Values estimated by a neural network for possibly hypothetical materials.

LiZnTiF7 (R3) was studied in ML-r2SCAN shifted to the HSE06 gap, where its estimated absorption onset energy minus bandgap equals 0.047 eV.

In<sub>3</sub>Sn<sub>4</sub>Ge<sub>3</sub>Au<sub>4</sub> (P3m1) was studied in ML-r²SCAN, where its L* (CIELAB colour) equals 88.3.

HoRb3Si2O7 (P63/mmc) was studied in ML-r2SCAN shifted to the HSE06 gap, where its constringence equals 62.0.

Ti<sub>2</sub>CAs (R-3m) was studied in ML-r²SCAN, where its interband contribution to ε<sub>2</sub> at 0.5 eV equals 25.0.